Estimated by a model fitted to DFT

{"compound": "Cmcm FeAl6(001) on P42/mnm MgH2(110)", "method": "ML-predicted r²SCAN+rVV10", "remark": "this method failed a lab check: work of separation", "work of separation [J m⁻²]": 0.91}